crystal, symmetry, system, functional, remark, result
rhombohedral CaFeTe2, "R-3m, no. 166", -, "ML-HSE06, on the structure from r²SCAN+rVV10", -, electronic contribution to the relative permittivity at the HSE06 level 9
amorphous Sb62Se38, -, -, ML-r²SCAN with HSE06's shift, a learned potential made the glass; this method failed a lab check, predicted E_Tauc 0.5 eV
F-terminated diamond(111) contacted by Zr3Ga2, -, -, ML-r²SCAN with HSE06 band edges, this method failed a lab check, n-type Schottky barrier 0.4 eV
"R-3m CuGaO2(01-12) on I-42m Cu2HgGeS4(001), fit 2", -, -, ML-r²SCAN+rVV10 with HSE06 band edges, -, hole barrier from CuGaO2 into Cu2HgGeS4 -0.6 eV
Cu(Sc) alloy at 750 K, -, -, ML-r2SCAN meta-GGA, -, segregation free energy at grain boundaries (ΔF_seg) -0.8 eV
monoclinic SrLaZrNbO4N2, "P21, no. 4", -, ML-r2SCAN meta-GGA, -, elastic shear modulus 93 GPa
Ir(100)/1L ZrSe2 contact, -, -, ML-r²SCAN+rVV10, -, work of separation without relaxation 1.8 J/m^2
orthorhombic Mg2Ag3Rh3, "Immm, no. 71", -, ML-r2SCAN meta-GGA, -, plasma energy 4.4 eV
Al(110)/1L HfSe2 contact, -, -, ML-r²SCAN+rVV10 with HSE06 band edges, this method failed a lab check, n-type Schottky barrier 0.2 eV
non-crystalline Si0.68Al0.26Sc0.06OxNy (N/(N+O) = 0.17), -, -, ML-r2SCAN meta-GGA, a learned potential made the glass, formation energy per atom (ΔE_f) -2.6 eV/atom
GaAs0.1875Sb0.8125–In0.4375Al0.5625As heterointerface (substrate: InAs0.5P0.5(001)), -, -, ML-HSE06 with spin–orbit coupling, this method failed a lab check, electron barrier from GaAs0.1875Sb0.8125 into In0.4375Al0.5625As -0.1 eV
tetragonal Ag3Au2, "I4/mmm, no. 139", -, ML-r²SCAN+rVV10, -, bulk modulus 132 GPa
RhInSb2, C2/c, -, ML-r²SCAN+rVV10, -, bulk modulus 88 GPa
amorphous Nb53Y32Zr15 oxynitride with 46% N, -, -, ML-r²SCAN+rVV10, a learned potential made the glass, Young modulus 127 GPa
cubic Y3TaSi2B12, "Fm-3m, no. 225", -, ML-PBEsol with spin–orbit coupling, -, electrical resistivity at 300 K 14 micro-ohm cm
a-Co25Ta29Zr46, -, -, ML-r2SCAN meta-GGA, a learned potential made the glass, volumetric mass density 9.8 g/cm³
RbNiF3, P63/mmc, -, ML-HSE06 hybrid DFT, -, ε_inf 2.3
amorphous Te56Ta44 oxynitride with 14% N, -, -, ML-r²SCAN+rVV10, a learned potential made the glass, formation energy per atom (E_form) -1.9 eV/atom
Fd-3m ScNi2(110) deposited on P63/mmc Ho(10-10), -, -, ML-r²SCAN+rVV10, this method failed a lab check, work of separation (WoS) 3.5 J/m^2
P21/m TaS3(10-2) on F-43m InSb(110), -, -, ML-r²SCAN+rVV10 with HSE06 band edges, this method failed a lab check, n-type Schottky barrier 0.0 eV
monolayer HfSe2 on TiSe2, -, -, ML-r²SCAN+rVV10 with HSE06 band edges, this method failed a lab check, n-type Schottky barrier 0.7 eV
monoclinic NiAl3Si4, "P21/m, no. 11", -, ML-r2SCAN meta-GGA, -, Drude plasma frequency calculated with r2SCAN 4.2 eV
(10-10) hexagonal ScCuSi surface, "P63mc, no. 186", -, an ML model of the study of adsorption in HSE06+D4 (starting from r²SCAN's structures), -, H adsorption energy (HSE06+D4) -1.0 eV
monoclinic FrAuSiS3, "C2/m, no. 12", "C_Si defect, in the growth regime where the defect forms most readily", ML-r²SCAN+rVV10 with HSE06 band edges, further charges may be stable, defect formation energy E^f for a mid-gap Fermi level 2.3 eV
Ru(Na) alloy at 900 K, -, -, ML-r2SCAN meta-GGA, -, segregation free energy at grain boundaries (ΔF_seg) -0.9 eV
Cs2CdZn2O4, C2/m, -, ML-r²SCAN+D4, -, ΔH_f -1.5 eV/atom
orthorhombic Cu2HgSiSe2S2, "Fmm2, no. 42", V_Cu defect, ML-HSE06 hybrid DFT, further charges may be stable, (0/-) level relative to the valence band maximum 0.0 eV
tetragonal BaY2ZnO5, "I4/mcm, no. 140", F_O defect, ML-HSE06 hybrid DFT, further charges may be stable, (+/0) level relative to the valence band maximum 4.8 eV
SiGe(110) contacted by ZrNi2Ga, -, -, ML-r2SCAN meta-GGA, -, interface energy 0.3 J/m^2
non-crystalline Al0.69Zr0.2Hf0.07Y0.04OxNy (N/(N+O) = 0.2), -, -, ML-r²SCAN+rVV10, a learned potential made the glass, formation energy per atom (E_form) -3.0 eV/atom
orthorhombic SnO (stannous oxide), "Pnma, no. 62", Si_Sn defect, ML-HSE06 hybrid DFT, further charges may be stable, (0/-) level relative to the valence band maximum 1.6 eV
non-crystalline Ga0.45Ta0.29Al0.26OxNy (N/(N+O) = 0.15), -, -, an ML model of a learned potential, -, volumetric mass density 5.3 g/cm³